Machine-learning estimates, not calculations

Formula  Space group  Case  Method  Remark  Result
θ-Al2O3  -  interstitially diffusing Si in charge state -2  ML-r2SCAN  -  diffusion barrier 0.86 eV
SnO2  P42/mnm  +1 state of Sb_int, rutile  ML-estimated HSE06  -  activation energy for migration 0.79 eV
wurtzite GaN  P63mc  interstitial Cl adjacent to F at an interstitial site  ML-estimated HSE06  -  binding energy (positive if they attract) (Fermi level at the valence band's top) 0.53 eV
CoSi2  -  Nb_Si–V_Si pair, fluorite-type  surrogate r2SCAN  -  activation energy for migration 2.04 eV
zinc-blende ZnSe  -  B occupying one Zn site adjacent to a single N interstitial  ML-HSE06  -  energy released by the reaction B_Zn(+1) + N_i(+1) → B_Zn–N_i(+2) 0.4 eV
CuAu-I ordered InGaAs2  P-4m2  Cu atom at an interstitial site beside F substituting for As, an ordered alloy  ML-estimated HSE06  shallow levels aren't counted  +3/+1 thermodynamic level (from VBM) 0.07 eV
HfZrO4  Pc  Ti on Zr's site next to interstitial C, an ordered alloy  ML-predicted HSE06  shallow levels aren't counted  thermodynamic charge transition level (+4/+2) from the valence band 3.03 eV
β-Ga2O3  C2/m  C at an interstitial site and the Cl_i defect on neighbouring sites  surrogate HSE06  shallow levels aren't counted  transition level above valence band (0/-1) 3.78 eV
AlAs  F-43m  interstitial tantalum diffusion, zinc-blende, charge +4  ML-predicted HSE06  -  migration energy 2.03 eV
α-quartz SiO2  -  Ba on Si's site next to interstitial K  ML-HSE06  -  complex binding energy for total charge 0 2.03 eV
silicon  -  Si monovacancy immediately neighbouring one Mn atom in an interstitial position  ML-HSE06  shallow levels aren't counted  thermodynamic 0/-1 level above the valence band 0.89 eV
4H-SiC  P63mc  Mg atom occupying a Si site beside an Al_C substitution  estimated HSE06  shallow levels aren't counted  E(+1/0) − E_VBM 0.89 eV
bulk 2H-MoS2  -  Ni interstitial in charge state +1  ML-estimated HSE06  -  kinetic barrier to long-range diffusion 0.7 eV
monoclinic ZrO2  -  nickel interstitial beside a Ge_Zr substitution  ML-HSE06  -  binding energy of the complex formed via Ge_Zr(0) + Ni_i(0) → Ge_Zr–Ni_i(0) 0.96 eV
zinc-blende InP  F-43m  first-neighbour pair formed by a single In interstitial and Sc substituting for In  ML-estimated HSE06  shallow levels aren't counted  ε(+3/+1) above the valence band maximum 0.69 eV
fluorite CeO2  -  complex of a Sr atom occupying a Ce site and a Na_i interstitial  surrogate HSE06  -  binding energy for E_F pinned at mid-gap 0.56 eV
ZB GaAs  -  1NN complex of Si on the As sublattice with the Li_i defect  ML-HSE06  -  binding energy evaluated at the conduction band's bottom 0.37 eV
GaP  F-43m  Lu interstitial, q = +3, zinc-blende  ML-predicted r2SCAN  -  migration barrier 1.73 eV
C  Fd-3m  As substituting for C next to F replacing a C atom  ML-predicted HSE06  shallow levels aren't counted  transition level above valence band (+3/+2) 0.08 eV
litharge-type SnO  -  C replacing a Sn atom next to a C_i interstitial  surrogate HSE06  -  binding energy (positive if they attract) (C_Sn(0) + C_i(+2) → C_Sn–C_i(+2)) 2.26 eV
monoclinic HfO2  P21/c  B on the Hf sublattice and the O vacancy on neighbouring sites  surrogate HSE06  -  neutral binding energy 4.14 eV
WSe2  P63/mmc  interstitial Ge atoms with charge 0, bulk 2H  ML-predicted r2SCAN  -  energy barrier for diffusion (excluding formation) 0.93 eV
bixbyite In2O3  -  nearest-neighbour configuration of B occupying one In site and one Na atom in an interstitial position  ML-predicted HSE06  -  binding energy (positive if they attract) (Fermi level at the host's own trapped hole's level) 0.03 eV
Si2N2O  Cmc21  Bi on interstitial sites in charge state +3, orthorhombic  estimated r2SCAN  -  activation energy for migration 1.35 eV
rock-salt MgO  -  Cu_Mg-Fe_i pair  ML-estimated HSE06  -  reaction energy gain for Cu_Mg(0) + Fe_i(+3) → Cu_Mg–Fe_i(+3) 0.62 eV
bulk hexagonal BN  -  interstitial F paired with a K atom at an interstitial site  ML-HSE06  -  binding energy (positive if they attract) (Fermi level at the conduction band's bottom) 1.16 eV
wurtzite ZnO  -  Se_O bound to a nearest-neighbour O vacancy [+2]  ML-predicted r2SCAN  -  hopping barrier for long-range diffusion 1.77 eV
hexagonal La2O3  -  vacancy-assisted Cl on O sites (with V_O) with charge +3  ML-estimated r2SCAN  -  hopping barrier for long-range diffusion 1.36 eV
rhombohedral LaAlO3  -  first-neighbour pair formed by a single Al interstitial and O occupying one La site  estimated HSE06  -  binding energy with pair and constituents neutral 9.42 eV
crystalline InGaZnO4, with Ga and Zn ordered in rows  -  oxygen in place of one indium atom next to a missing zinc atom  ML-predicted HSE06  -  binding energy (positive if they attract) (between neutral defects) 2 eV
hcp Ru  -  Cd_Ru–V_Ru pair  surrogate r2SCAN  -  kinetic barrier to long-range diffusion 2.41 eV
CdTe  -  Ru in interstitial configuration carrying total charge +1, zinc-blende  surrogate r2SCAN  -  rate-limiting migration barrier 0.62 eV